ML estimates (not simulated directly)

Ba4CuAsS3 in P63/mmc
functional: ML-DFT-r2SCAN
effective hole mass: 0.65 m_e

BaF<sub>2</sub>(111) covered by Co(0001)
functional: ML-r²SCAN+rVV10
remark: this method failed a lab check
work of separation (WoS): 0.55 J m-2

melt-quenched amorphous C<sub>53</sub>H<sub>47</sub> (at.%, 2.452 g/cm3)
functional: ML-r²SCAN+rVV10
remark: a learned potential made the glass
formation energy per atom: 0.23 eV per atom

Zn in P6<sub>3</sub>/mmc, hexagonal, Sn at infinite dilution
functional: ML-DFT-r2SCAN
solution energy referenced to the solute's elemental chemical potential: 0.80 eV

ZrNi/In<sub>2</sub>AsP(001)
functional: ML-DFT-r2SCAN
interface energy: -0.50 J m-2

Na2BeSiSe4 in C2/c
functional: ML-r²SCAN, without spin-orbit coupling, over all directions
effective mass of electrons: 0.66 m_e

CrRu<sub>6</sub>Si<sub>5</sub> in Cmmm, orthorhombic
functional: ML-DFT-r2SCAN
compression modulus: 276 GPa

HfS<sub>4</sub>Sn in P2/m, monoclinic
functional: ML-r²SCAN+rVV10
effective hole mass: 0.88 m_e

B<sub>22</sub>P<sub>3</sub>S<sub>4</sub> in P-3m1, trigonal
functional: ML-DFT-HSE06
optical dielectric constant: 5.92

InO<sub>4</sub>Sb in Cmmm, orthorhombic
functional: ML-DFT-r2SCAN
remark: without LO-TO splitting
highest-frequency Γ mode without LO–TO splitting: 761 cm⁻¹

Ba<sub>5</sub>Ge<sub>2</sub>N<sub>6</sub> in C2/c, monoclinic, neutral barium-site vacancy, Ba-rich conditions
functional: ML-DFT-r2SCAN
defect formation enthalpy ΔH<sub>f</sub>: 4.00 eV

Al<sub>2</sub>F<sub>8</sub>Nb in Cm, monoclinic
functional: ML-DFT-HSE06
optical dielectric constant: 2.21

Ba<sub>0.5</sub>Pb<sub>0.5</sub>Hf<sub>0.75</sub>Ti<sub>0.25</sub>O<sub>3</sub>/KTa<sub>0.75</sub>Sb<sub>0.25</sub>O<sub>3</sub> interface, coherently strained to (001)-oriented BiScO<sub>3</sub>
functional: an ML model of a dielectric-dependent hybrid + SOC
remark: this method failed a lab check
barrier height for electrons going from the first layer to the second layer: -0.58 eV

Rh<sub>8</sub>TaTi<sub>3</sub>Y<sub>4</sub> in Fm-3m, cubic
functional: ML-DFT-r2SCAN
compression modulus: 151 GPa

BaF<sub>6</sub>Rb in Pm-3, cubic
functional: ML-DFT-r2SCAN
effective mass of electrons: 20.0 m_e

Co<sub>2</sub>FeSn<sub>4</sub> in C2/m, monoclinic
functional: ML-DFT-r2SCAN
ΔE<sub>f</sub>: 0.10 eV per atom

Al<sub>3</sub>P<sub>4</sub>Sb in P-43m, cubic, Al–Sb exchange defect, charge: 0
functional: ML-DFT-r2SCAN
site-exchange energy for two neighboring atoms: 0.64 eV

melt-quenched amorphous Ge<sub>25</sub>As<sub>13</sub>Se<sub>62</sub>
functional: ML-DFT-r2SCAN
remark: a learned potential made the glass
low-frequency dielectric constant: 9.1

RhBi/α-Ga<sub>2</sub>O<sub>3</sub>(0001)
functional: ML-r²SCAN with HSE06 band edges
remark: this method failed a lab check
electron Schottky barrier: 1.85 eV

Al<sub>3</sub>W in Pm-3m, cubic
functional: ML-DFT-r2SCAN
ΔE<sub>f</sub>: 0.00 eV per atom

Co<sub>2</sub>NP<sub>2</sub>Sr in I4/mmm, tetragonal, (110) slab
functional: ML-DFT-r2SCAN
vacuum work function: 3.29 eV

Ba<sub>2</sub>Sn<sub>3</sub>Zn in Fmmm, orthorhombic
functional: ML-DFT-r2SCAN
predicted band-gap energy: 0.00 eV

AsGeS<sub>2</sub>Y<sub>4</sub> in P2/m, monoclinic
functional: ML-DFT-r2SCAN
shear modulus of elasticity: 57 GPa

NiTe<sub>2</sub>/1L MoSe<sub>2</sub> contact
functional: ML-r²SCAN+rVV10
unrelaxed work of separation W<sub>sep</sub>: 0.30 J m-2

Zr3Fe4As4 in Pm
functional: ML-DFT-r2SCAN
intraband plasma frequency: 1.14 eV

AsIn<sub>3</sub>Se<sub>2</sub> in Immm, orthorhombic
functional: ML-PBEsol + SOC
ρ(300 K): 20.4 μΩ·cm

Cs<sub>2</sub>HfS<sub>4</sub>Zn in Fddd, orthorhombic
functional: ML-DFT-r2SCAN
effective mass of electrons: 1.32 m_e

Sr(BrH3)2F2 in P21/c
functional: ML-r²SCAN+rVV10
effective mass of electrons: 0.52 m_e

Nb<sub>0.7</sub>Si<sub>0.3</sub>O<sub>2.35</sub> gate dielectric on InGaP<sub>2</sub>
functional: ML-r²SCAN with hybrid band edges
remark: a learned potential made the glass; this method failed a lab check
barrier height for electrons going from the semiconductor to the insulator: 0.81 eV

C<sub>14</sub>H<sub>4</sub>Br<sub>10</sub> in Pc, monoclinic
functional: ML-r²SCAN+rVV10
effective mass of electrons: 2.8 m_e

Cs2HgS2 in P-4b2
functional: ML-r²SCAN+rVV10
shear modulus of elasticity: 6.5 GPa

Hf<sub>0.6</sub>Ti<sub>0.4</sub>Te<sub>2</sub> gate dielectric on 1L MoSe<sub>2</sub>
functional: ML-r²SCAN with hybrid band edges
remark: a learned potential made the glass; this method failed a lab check
barrier height for electrons going from the semiconductor to the insulator: 1.04 eV